According to ML-hybrid DFT (HSE06), Li<sub>Cs</sub> in CsLi<sub>2</sub>As (I4<sub>1</sub>/amd) (remark: further charges may be stable) has a transition level ε(0/-) measured from the VBM of 1.6 eV.